These calculated values have been blurred a little, so none is exact.

For the conduction-band offset (ZnS minus Hg0.0625Zn0.9375S0.75Se0.25) for Hg0.0625Zn0.9375S0.75Se0.25/ZnS on ZnS(001), the approximate HSE06 with spin–orbit coupling value is 0.34 eV.
System: La on Zr's site next to Y on Zr's site in HfZrO4 (Pc, an ordered alloy); functional: approximate PBE0; transition level (0/2-) above Ev: about 1.24 eV.
The approximate HSE06 hybrid DFT pairing energy for neutral pair from neutral constituents (positive = bound) for an Y dopant on a Hf site neighboring a Sc dopant on a Hf site (Y_Hf–Sc_Hf) in ZrHfO4 (Pc, No. 7, ordered alloy) is about 1.23 eV.
For BiITe on SnSe2, we find the approximate r²SCAN+rVV10 with HSE06 band edges conduction-band offset (BiITe minus SnSe2) to be about 0.8 eV.
For the amorphous zirconia–Pb3Zr interface (remark: a learned potential made the glass), the ideal work of separation with unrelaxed surfaces at the approximate r2SCAN meta-GGA level of theory is 1.43 J m⁻².
